Machine-learning estimates, not calculations

{"compound": "monoclinic HfO2", "space_group": "P21/c", "system": "pair made of a Ta dopant on a Hf site and a Te dopant on an O site", "method": "estimated HSE06", "remark": "shallow levels aren't counted", "(0/-) CTL above the VBM [eV]": 4.82}
{"compound": "sapphire (Al2O3)", "system": "pair made of a Mo dopant on an Al site and a Si dopant on an Al site", "method": "ML-HSE06", "binding energy (> 0 is attractive) for p-type limit, EF = Ev [eV]": -1.19}